# Estimates from a network trained on simulations (not calculations)

When I4$_{1}$/amd NbBO$_{4}$(110)/Fddd RuAl$_{2}$(001) is calculated with ML-r²SCAN+rVV10 with HSE06 band edges, the valence offset (film less substrate) is -3.87 eV.
We ran ML-r²SCAN+rVV10 with HSE06 band edges on a P6$_{3}$/mmc Ho(10-10)/Pbcm CaNb$_{2}$O$_{4}$(010) stack (remark: this method failed a lab check; 4f levels left out) and found that its electron barrier is 1.84 eV.